Surrogate-model predictions for possibly hypothetical materials (not first-principles results)

Np₃F₈ (P2₁/c) by ML-r2SCAN and r2SCAN+rVV10 → ionic dielectric constant 7
SnSbBS₄ (P2₁) by ML-r2SCAN and r2SCAN+rVV10 → ionic dielectric constant 16